Crystal & Symmetry & System & Functional & Remark & Result \\
\hline
BaLi$_4$Ga$_2$ & Cmmm & - & ML-DFT (r2SCAN) & - & DOS at the Fermi level 0.474 per eV per atom \\
C$_{14}$H$_{18}$Nb$_2$O$_4$S & P2$_1$ & - & ML-r2SCAN+rVV10 shifted to the HSE06 gap & - & optical birefringence (λ → ∞) 0.105 \\
SrCa$_3$Sn$_2$ & Pmc2$_1$ & - & ML-r2SCAN shifted to the HSE06 gap & - & refractive index n (λ = 589 nm) 4.38 \\
MgZnZrSe$_4$ & Imma & - & ML-DFT (r2SCAN) & - & estimated volumetric deformation potential of the energy gap 2.10 eV \\
Na$_2$BeGeSe$_4$ & I$\bar{4}$ & - & ML-GW (G0W0 from HSE06) & - & estimated minimum direct band gap 3.68 eV \\
trilithium borate (Li$_3$BO$_3$) & P2$_1$/c & Zn-on-Li substitution (ZnLi), in the growth that favours it most & ML-r2SCAN with HSE06 band edges & further charges may be stable & energy of formation for net charge +1 with the electron chemical potential at the VBM -2.43 eV \\
ScZnAsS & R-3m & - & ML-DFT (r2SCAN) & - & energy spacing of the two uppermost valence bands 0.000 eV \\
Cu9Cd3SnFe3S13 & R3c & - & ML-hybrid DFT (HSE06) & - & mean atomic volume 19.0 Å3/atom \\